Machine-learning estimates for known or invented materials.

ML-r2SCAN meta-GGA run on Bi2Ni2S5 (Cmcm), 300 K finished: lattice contribution to thermal conductivity in the isotopically pure limit = 1.9 W/mK